These calculated values have been blurred a little, so none is exact

4H-SiC, substitutional Ti on the Si site in the first coordination shell of the C interstitial; approximate HSE06; complex binding energy for total charge -2: 1.97 eV
HfZrO4 (Pc), single La atom replacing Zr and a single Ga atom replacing Hf side by side, an ordered alloy; approximate HSE06 (remark: the host may rearrange around Ga_Hf–La_Zr(0)); binding energy associated with Ga_Hf(0) + La_Zr(0) → Ga_Hf–La_Zr(0): 1.66 eV
HfO2 (Pca21), Si occupying one Hf site paired with Zr occupying one Hf site at nearest-neighbour distance; approximate HSE06; ε(-1/-2) referenced to the valence band edge: 5.12 eV
2H-WS2 (P63/mmc), complex of Mo on the W site and a vacant S site; approximate HSE06; E(0/-1) − E_VBM: 1.28 eV
α-Al2O3, first-neighbour pair formed by Si occupying one Al site and the C-on-O substitution; approximate HSE06; fixed-charge binding energy for C_O(0) + Si_Al(+1) → C_O–Si_Al(+1): 0.67 eV
hafnon, HfSiO4, substitutional Al on the Si sublattice paired with N in place of one O atom; approximate HSE06; neutral complex dissociation energy: 1.6 eV
silicon, interstitial Fe directly beside Sn substituting for Si; approximate HSE06; neutral complex dissociation energy: 0 eV
wurtzite GaN, calcium at a gallium site paired with a magnesium atom occupying a gallium site; approximate HSE06; charge-neutral pair binding energy: 0.55 eV